Estimated by a model fitted to DFT

* monoclinic hafnium oxide in P2<sub>1</sub>/c, Y–Be complex (Y<sub>Hf</sub>–Be<sub>Hf</sub>): ML-HSE06 hybrid DFT binding energy (positive if they attract) (between neutral defects) 1.48 eV
* sapphire (alumina), Li–C complex (Li<sub>Al</sub>–C<sub>O</sub>): surrogate HSE06 hybrid DFT binding energy (positive if they attract) (C_O(-1) + Li_Al(-2) → C_O–Li_Al(-3)) -1.32 eV